Learned estimates of DFT results for real and hypothetical materials (not first-principles results):

ML-r2SCAN+rVV10 predicts that glassy yttrium germanium zinc oxide (Y0.48Ge0.44Zn0.08O1.68) (remark: a learned potential made the glass) has a Young's modulus E of 96 GPa.

ML-r2SCAN+rVV10 gives glassy SiB0.149 (mass density 2.301 g cm⁻³) (remark: a learned potential made the glass) a Young's modulus E of 120 GPa.

ML-r2SCAN+rVV10 gives amorphous Ga39Sb25Se18Te18 (remark: a learned potential made the glass) a Young's modulus E of 40.8 GPa.

ML-r2SCAN+rVV10 gives amorphous Si77Ni23 oxynitride with 40% N (remark: a learned potential made the glass) a Young's modulus E of 130 GPa.

ML-r2SCAN+rVV10 gives glassy silicon calcium aluminum oxide (Si0.65Ca0.33Al0.02O1.66) (remark: a learned potential made the glass) a Young's modulus E of 68 GPa.

ML-r2SCAN+rVV10 predicts that glassy Se-Ga-As (26 at.% Ga and 11 at.% As, balance Se) (remark: a learned potential made the glass) has a Young's modulus E of 25.1 GPa.

ML-r2SCAN+rVV10 predicts that glassy boron titanium oxide (B0.74Ti0.26O1.63) (remark: a learned potential made the glass) has a Young's modulus E of 47.1 GPa.

ML-r2SCAN+rVV10 gives glassy titanium niobium oxide (Ti0.69Nb0.31O2.155) (remark: a learned potential made the glass) a Young's modulus E of 104 GPa.

ML-r2SCAN+rVV10 gives glassy gallium aluminum zinc tin oxide (Ga0.47Al0.31Zn0.17Sn0.05O1.44) (remark: a learned potential made the glass) a Young's modulus E of 121 GPa.

ML-r2SCAN+rVV10 gives amorphous Al53Y35Lu12 oxide (remark: a learned potential made the glass) a Young's modulus E of 123 GPa.

ML-DFT (r2SCAN) gives amorphous Zr78Pd15N7 (remark: a learned potential made the glass; the modulus is about 15% above a fully relaxed glass's) a Young's modulus E of 79 GPa.

ML-DFT (r2SCAN) gives melt-quenched amorphous La-Ti-Ni (15 at.% Ti and 5 at.% Ni, balance La) (remark: a learned potential made the glass; the modulus is about 15% above a fully relaxed glass's) a Young's modulus E of 28.7 GPa.

ML-r2SCAN+rVV10 predicts that glassy tin zirconium tungsten oxide (Sn0.49Zr0.41W0.1O2.1) (remark: a learned potential made the glass) has a Young's modulus E of 119 GPa.

ML-DFT (r2SCAN) predicts that melt-quenched amorphous Co-B-W (24 at.% B and 7 at.% W, balance Co) (remark: a learned potential made the glass; the modulus is about 15% above a fully relaxed glass's) has a Young's modulus E of 200 GPa.

ML-r2SCAN+rVV10 predicts that glassy Al17.5Si13.9Hf9.4Zr4O3.9N51.3 (remark: a learned potential made the glass) has a Young's modulus E of 204 GPa.

ML-r2SCAN+rVV10 gives amorphous N45Si30Al16Ca9 oxide (remark: a learned potential made the glass) a Young's modulus E of 56 GPa.

ML-r2SCAN+rVV10 gives glassy lanthanum boron zirconium oxide (La0.64B0.2Zr0.16O1.58) (remark: a learned potential made the glass) a Young's modulus E of 84 GPa.

ML-r2SCAN+rVV10 gives glassy Se-Te-Ag (16 at.% Te and 12 at.% Ag, balance Se) (remark: a learned potential made the glass) a Young's modulus E of 19.9 GPa.

ML-r2SCAN+rVV10 gives glassy aluminum niobium tungsten oxide (Al0.43Nb0.42W0.15O2.145) (remark: a learned potential made the glass) a Young's modulus E of 74 GPa.

ML-r2SCAN+rVV10 predicts that glassy Al-Sn-O (cation ratio Al:Sn = 78:22) (remark: a learned potential made the glass) has a Young's modulus E of 160 GPa.

ML-r2SCAN+rVV10 predicts that amorphous Ge45S26Se29 (remark: a learned potential made the glass) has a Young's modulus E of 27.9 GPa.

ML-r2SCAN+rVV10 gives melt-quenched amorphous Ba-Co (18 at.% Co, balance Ba, mass density 1.775 g cm⁻³) (remark: a learned potential made the glass) a Young's modulus E of 16.4 GPa.

ML-r2SCAN+rVV10 gives amorphous La75N18Si7 at 2.335 g/cm³ (remark: a learned potential made the glass) a Young's modulus E of 45.1 GPa.

ML-DFT (r2SCAN) predicts that melt-quenched amorphous Cu-Fe-B-Sc (28 at.% Fe, 21 at.% B and 7 at.% Sc, balance Cu) (remark: a learned potential made the glass; the modulus is about 15% above a fully relaxed glass's) has a Young's modulus E of 122 GPa.